# Learned estimates of DFT results (not calculations)

When CdMn(BS3)2 [C2/c, monoclinic] is calculated with ML-r2SCAN + spin-orbit coupling, the spin splitting of the valence band is 0.00 meV.
We ran ML-r2SCAN + spin-orbit coupling on BeReH9 [P63/mmc] and found that its spin splitting of the valence band is 0.00 meV.
We ran ML-r2SCAN + spin-orbit coupling on La2Co2O3S2 [I4/mmm, tetragonal] and found that its spin splitting of the valence band is 0.00 meV.
We ran ML-r2SCAN + spin-orbit coupling on Fr3Cs3Tl6Br8Cl4 [Cmmm, orthorhombic] and found that its spin splitting of the valence band is 0.00 meV.
When Rb2GeP2 [Ibam, orthorhombic] is calculated with ML-r2SCAN + spin-orbit coupling, the spin splitting of the valence band is 0.00 meV.
We ran ML-r2SCAN + spin-orbit coupling on Ac2NSeCl [I-4m2, tetragonal] and found that its spin splitting of the valence band is 20.99 meV.
We ran ML-r2SCAN + spin-orbit coupling on Na3GaGeO5 [Pna2_1, orthorhombic] and found that its spin splitting of the valence band is 0.01 meV.
When LaAuO3 [Pbcm, orthorhombic] is calculated with ML-r2SCAN + spin-orbit coupling, the spin splitting of the valence band is 0.00 meV.
When NaBaAgSiO4 [Ibam, orthorhombic] is calculated with ML-r2SCAN + spin-orbit coupling, the spin splitting of the valence band is 0.00 meV.
We ran ML-r2SCAN + spin-orbit coupling on RbPaOCl4 [C2/m] and found that its spin splitting of the valence band is 0.00 meV.
When LiAg(NO3)2 [P2_1/c, monoclinic] is calculated with ML-r2SCAN + spin-orbit coupling, the spin splitting of the valence band is 0.00 meV.
We ran ML-r2SCAN + spin-orbit coupling on K2O [Pnma, orthorhombic] and found that its spin splitting of the valence band is 0.00 meV.